cubic Ru2SnAl(210) surface (Fm-3m) was studied in ML-r2SCAN meta-GGA, where its work function equals 4.41 eV.